These calculated values have been blurred a little, so none is exact

{"formula": "monoclinic HfO2", "case": "Ta at a Hf site beside Mg on the Hf site", "xc": "approximate HSE06", "remark": "the host may rearrange around Mg_Hf–Ta_Hf(+1)", "(+1/-1) level measured from the valence band maximum [eV]": 1.15}